Formula; Symmetry; Functional; Plasma frequency [eV]
NaSn2P; R-3m; ML-r2SCAN+rVV10; 2.65